ML-r2SCAN gives Ir3Zn7Nb2Ti7Mg3 [P3m1] a free-carrier plasma frequency of 1.61 eV. ML-r2SCAN predicts that ZnIr3Ni2 [P4/mmm] has a free-carrier plasma frequency of 5.79 eV. ML-r2SCAN, from the Fermi surface gives Mg4Rh2Ge [I4/mmm] an average Drude plasma frequency of 4.66 eV. ML-r2SCAN predicts that Tb2GaTe [Cmcm] has a free-carrier plasma frequency of 2.81 eV.